## Na3Ge5SbO14 (space group P321)
ML-r2SCAN and PBEsol+U results
high-frequency relative permittivity: 3.1

## orthorhombic Pt2 Sr3 Zn1 (space group Pnma, orthorhombic), neutral Pt-site vacancy, Pt-rich
ML-r2SCAN results
energy of formation: 1.9 eV

## interface of BaTi0.75Zr0.25O3 with BaTi0.25Hf0.75O3 grown on Ca0.5Pb0.5Zr0.5Sn0.5O3(001)
an ML model of a dielectric-dependent hybrid with spin–orbit coupling results
remark: this method failed a lab check
E_v(BaZr0.25Ti0.75O3) - E_v(BaHf0.75Ti0.25O3): 0.3 eV

## InAlAs2(001)–Ru2Si interface
ML-r2SCAN results
areal energy density of the interface: 1.1 J/m^2

## trigonal As1 Cd1 In1 S1 (space group P3m1, trigonal)
ML-GW (G0W0 from r2SCAN) results
estimated bandgap: 1.0 eV

## CoSi2(110)–single-layer GaSe interface
ML-r2SCAN+rVV10 results
unrelaxed separation energy per unit area: 0.4 J/m^2

## interface of MgTe with MgTe0.6875S0.3125 grown on Hg0.625Mg0.375Te(001)
ML-HSE06 with spin–orbit coupling results
remark: this method failed a lab check
E_c(MgS0.3125Te0.6875) - E_c(MgTe): -0.4 eV

## AgTaO3/Ba0.5Pb0.5SnO3 on GdScO3(001)
an ML model of a dielectric-dependent hybrid with spin–orbit coupling results
remark: this method failed a lab check
E_v(AgTaO3) - E_v(Ba0.5Pb0.5SnO3): 0.5 eV

## rhombohedral Nb1 O24 P6 Sn2 Ta1 (space group R3, rhombohedral)
ML-r2SCAN results
hole effective mass m_p*: 14 m₀

## interface of In0.5625Al0.0625Ga0.375As with In0.875Al0.125As0.6875P0.3125 grown on In0.25Al0.75As(001)
ML-HSE06 with spin–orbit coupling results
remark: this method failed a lab check
E_v(In0.5625Al0.0625Ga0.375As) - E_v(In0.875Al0.125As0.6875P0.3125): 0.1 eV

## YB4 (space group P4/mbm), neutral Y vacancy, Y-rich
ML-r2SCAN results
energy of formation: 4.6 eV

## orthorhombic Ce4 Ni3 O7 (space group Immm, orthorhombic), (001) slab
an ML model of the study of adsorption in HSE06+D4 (starting from r2SCAN's structures) results
CO adsorption energy (HSE06+D4): -1.1 eV

## rhombohedral Hf2 N4 O4 Ti5 (space group R-3m, rhombohedral), (01-15) slab
ML-PBEsol results
work function Φ: 3.2 eV

## monoclinic As1 O9 V3 (space group Cc, monoclinic)
ML-HSE06 results
estimated bandgap: 3.4 eV

## cubic CoSi(111)/orthorhombic KNbO3(010) interface
ML-r2SCAN+rVV10 results
remark: this method failed a lab check
W_sep: 1.4 J/m^2

## VNi4Ga5 (space group P4/mmm)
ML-r2SCAN results
compression modulus: 162 GPa